K2HgF4 (I-4, no. 82) | ML-DFT (r2SCAN) | E_g (r2SCAN, no SOC): 3.1 eV
Cs2SrF4 (Pbam, no. 55) | ML-DFT (r2SCAN) | E_g (r2SCAN, no SOC): 6.4 eV